ML-r2SCAN+U predicts that triclinic LiNiO4S in P-1 has an E(next same-spin CB) − E(lowest CB) of 0.16 eV.

ML-r2SCAN+U predicts that orthorhombic BMoO3 in Cmcm has an E(next same-spin CB) − E(lowest CB) of 0.05 eV.

ML-r2SCAN+U gives TaCo4(P2O7)4 in P1 an E(next same-spin CB) − E(lowest CB) of 0.06 eV.

ML-r2SCAN+U+rVV10 predicts that triclinic Ba7F32Mn8Sn in P-1 has an E(next same-spin CB) − E(lowest CB) of 0.62 eV.

ML-r2SCAN+U+rVV10 predicts that Cs2CrF5 in P4/mmm has an E(next same-spin CB) − E(lowest CB) of 0.74 eV.

ML-r2SCAN+U gives Mg10Ni3O16 in C2/m an E(next same-spin CB) − E(lowest CB) of 0.03 eV.

ML-r2SCAN+U gives YCoO3 in P63 an E(next same-spin CB) − E(lowest CB) of 0.01 eV.

ML-r2SCAN+U gives orthorhombic Mg6Ni6O36P8SnZn in Pnnm an E(next same-spin CB) − E(lowest CB) of 0.02 eV.

ML-DFT-r2SCAN predicts that FrNpF6 in R-3 has an E(next same-spin CB) − E(lowest CB) of 0.00 eV.

ML-r2SCAN+rVV10 gives triclinic C16H28P2NiO8 in P-1 an E(next same-spin CB) − E(lowest CB) of 0.22 eV.

ML-r2SCAN+U gives trigonal Mn2O9Sr3Ti in P-3m1 an E(next same-spin CB) − E(lowest CB) of 0.00 eV.

ML-r2SCAN+U predicts that trigonal Ba3NiO9Ru2 in P-3m1 has an E(next same-spin CB) − E(lowest CB) of 0.01 eV.

ML-r2SCAN+U predicts that triclinic F6MnTa in P-1 has an E(next same-spin CB) − E(lowest CB) of 0.05 eV.

ML-r2SCAN+U predicts that rhombohedral K2MnO10Si4 in R-3m has an E(next same-spin CB) − E(lowest CB) of 1.18 eV.

ML-r2SCAN+U+rVV10 predicts that monoclinic BiBr8CsFe2 in C2/m has an E(next same-spin CB) − E(lowest CB) of 0.09 eV.

ML-r2SCAN+U predicts that Cr3(P2O7)2 in P21/c has an E(next same-spin CB) − E(lowest CB) of 0.00 eV.

ML-r2SCAN+U gives monoclinic Gd3Li2O8Te in C2/m an E(next same-spin CB) − E(lowest CB) of 1.41 eV.

ML-r2SCAN+U predicts that BaCoF5 in C2/m has an E(next same-spin CB) − E(lowest CB) of 0.02 eV.

ML-r2SCAN+rVV10 predicts that triclinic B6Br16Cr in P-1 has an E(next same-spin CB) − E(lowest CB) of 0.47 eV.

ML-r2SCAN+rVV10 gives tetragonal BCuHg2S4 in I-42m an E(next same-spin CB) − E(lowest CB) of 1.21 eV.

ML-r2SCAN+U gives orthorhombic As2BaF2Fe2O7 in Pmmn an E(next same-spin CB) − E(lowest CB) of 0.47 eV.

ML-r2SCAN+U predicts that triclinic Cu2NiO6Ta in P1 has an E(next same-spin CB) − E(lowest CB) of 0.31 eV.

ML-r2SCAN+U gives triclinic Ca2FeO8P2 in P-1 an E(next same-spin CB) − E(lowest CB) of 0.11 eV.

ML-r2SCAN+U predicts that Cd2Mn3Ti(PO4)6 in P1 has an E(next same-spin CB) − E(lowest CB) of 0.21 eV.

ML-r2SCAN+rVV10 gives FrCs3Na2Eu2Br12 in P1 an E(next same-spin CB) − E(lowest CB) of 3.43 eV.

ML-DFT-r2SCAN gives monoclinic F3La2O6Pu in C2/m an E(next same-spin CB) − E(lowest CB) of 0.04 eV.

ML-r2SCAN+U gives YGdO3 in Pnma an E(next same-spin CB) − E(lowest CB) of 0.02 eV.

ML-DFT-r2SCAN gives monoclinic Fe2O35Sr15Ti8 in C2/c an E(next same-spin CB) − E(lowest CB) of 0.14 eV.

ML-DFT-r2SCAN predicts that monoclinic AlCuSTe in Cc has an E(next same-spin CB) − E(lowest CB) of 0.22 eV.

ML-r2SCAN+U predicts that monoclinic Ba2MoO6Ta in C2/c has an E(next same-spin CB) − E(lowest CB) of 0.34 eV.

ML-DFT-r2SCAN predicts that monoclinic Li3Se6UY2 in C2/m has an E(next same-spin CB) − E(lowest CB) of 0.40 eV.

ML-DFT-r2SCAN predicts that K6La4OsRhO12 in P-1 has an E(next same-spin CB) − E(lowest CB) of 0.62 eV.